Surrogate-model predictions

zinc-blende GaSb [F-43m], (Cu(i) + Mn(Ga)) complex; surrogate HSE06; binding energy (positive if they attract) (Mn_Ga(-1) + Cu_i(+1) → Mn_Ga–Cu_i(0)): 0.47 eV
hexagonal La2O3, (S(O) + Cl(O)) complex; ML-HSE06 (remark: shallow levels aren't counted); transition level above valence band (+7/+5): 1.01 eV
orthorhombic Si2N2O [Cmc21], (W(Si) + Na(Si)) complex; surrogate HSE06 (remark: shallow levels aren't counted); transition level above valence band (+2/+1): 0.2 eV
rutile GeO2, Mo(i) diffusion, +1 charge state; surrogate r2SCAN; migration barrier: 1.48 eV
fcc Ag, vacancy-mediated Re diffusion on the Ag sublattice; ML-predicted r2SCAN; migration barrier: 1 eV
C-type Y2O3, (Na(i) + Mg(Y)) complex; surrogate HSE06 (remark: shallow levels aren't counted); transition level below conduction band (+1/0): 5 eV
zinc-blende ZnSe, S(i) diffusion, -2 charge state; ML-predicted r2SCAN; migration barrier: 1.17 eV
alpha-Ge, (Zn(Ge) + In(Ge)) complex; ML-HSE06; binding energy (positive if they attract) (In_Ge(-1) + Zn_Ge(-2) + 2 h⁺ → In_Ge–Zn_Ge(-1)): 0.06 eV
bixbyite In2O3 [Ia-3], (Hf(In) + C(In)) complex; ML-HSE06 (remark: shallow levels aren't counted); transition level above valence band (+2/+1): 2.59 eV
wurtzite AlN [P63mc], (Co(i) + Sn(Al)) complex; ML-predicted HSE06 (remark: shallow levels aren't counted); transition level below conduction band (+1/0): 2.01 eV
monoclinic HfO2, Fe(i) diffusion, +1 charge state; ML-predicted r2SCAN; migration barrier: 2.86 eV
α-quartz SiO2 [P3221], (As(O) + Ag(Si)) complex; ML-estimated HSE06; binding energy (positive if they attract) (Ag_Si(0) + As_O(+2) → Ag_Si–As_O(+2)): 7.45 eV
diamond cubic Si [Fd-3m], (O(i) + Cr(i)) complex; ML-estimated HSE06; binding energy (positive if they attract) (Cr_i(0) + O_i(0) → Cr_i–O_i(0)): 0.55 eV
alpha-SnO [P4/nmm], (Va(Sn) + C(O)) complex; ML-HSE06; binding energy (positive if they attract) (between neutral defects): 3.05 eV
2H-WSe2, (Sr(W) + N(Se)) complex; estimated HSE06 (remark: shallow levels aren't counted); transition level above valence band (-2/-3): 1.27 eV
zinc-blende ZnS, Ru(i) diffusion, +2 charge state; estimated r2SCAN; migration barrier: 1.31 eV
rhombohedral LiTaO3, Y(i) diffusion, +3 charge state; estimated r2SCAN; migration barrier: 2.88 eV
rutile (TiO2), (Mg(Ti) + As(Ti)) complex; surrogate HSE06; binding energy (positive if they attract) (between neutral defects): 2.62 eV
cubic CaF2, (Nb(Ca) + In(Ca)) complex; ML-predicted HSE06 (remark: shallow levels aren't counted); transition level above valence band (-1/-2): 8.86 eV
rhombohedral LaAlO3 [R-3c], Ga on O's site next to K on Al's site; ML-estimated HSE06; binding energy (positive if they attract) (Ga_O(-1) + K_Al(-2) → Ga_O–K_Al(-3)): 0.17 eV
rutile SnO2 [P42/mnm], Ca on Sn's site next to Zn on Sn's site; ML-HSE06 (remark: shallow levels aren't counted); transition level above valence band (+1/0): 0.35 eV
rock-salt MgO, (N(O) + Hf(Mg)) complex; ML-HSE06 (remark: shallow levels aren't counted); transition level above valence band (+1/0): 5.98 eV
beta-Ga2O3, (Si(O) + Na(Ga)) complex; ML-HSE06 (remark: shallow levels aren't counted); transition level above valence band (+2/0): 2.94 eV
zinc-blende GaAs [F-43m], Na on Ga's site next to interstitial Mn; ML-estimated HSE06; binding energy (positive if they attract) (Na_Ga(-1) + Mn_i(+2) → Na_Ga–Mn_i(+1)): 1.44 eV
CuAu-I ordered In0.5Ga0.5As, (Cu(i) + Be(i)) complex, chemically ordered alloy; ML-estimated HSE06; binding energy (positive if they attract) (Be_i(+2) + Cu_i(+1) → Be_i–Cu_i(+3)): -0.51 eV
zinc-blende InP [F-43m], (Ge(In) + Ga(P)) complex; estimated HSE06 (remark: shallow levels aren't counted); transition level above valence band (0/-1): 0.83 eV
zinc-blende Si0.5Ge0.5, (O(Si) + O(Ge)) complex, chemically ordered alloy; estimated HSE06; binding energy (positive if they attract) (O_Ge(0) + O_Si(-1) → O_Ge–O_Si(-1)): 2.31 eV
4H-SiC [P63mc], (S(Si) + N(Si)) complex; ML-estimated HSE06; binding energy (positive if they attract) (between neutral defects): 1.48 eV
cubic BAs [F-43m], (Ni(i) + Sn(B)) complex; ML-predicted HSE06; binding energy (positive if they attract) (Sn_B(+1) + Ni_i(0) → Sn_B–Ni_i(+1)): -0.06 eV
2H-MoS2 [P63/mmc], (C(i) + Si(Mo)) complex; surrogate HSE06; binding energy (positive if they attract) (Si_Mo(-1) + C_i(+1) → Si_Mo–C_i(0)): 2.96 eV
zinc-blende GaP [F-43m], (Nb(Ga) + In(Ga)) complex; estimated HSE06; binding energy (positive if they attract) (In_Ga(0) + Nb_Ga(0) → In_Ga–Nb_Ga(0)): 0.09 eV
monoclinic ZrO2 [P21/c], (K(i) + Va(Zr)) complex; ML-HSE06 (remark: shallow levels aren't counted); transition level above valence band (+1/-1): 1.61 eV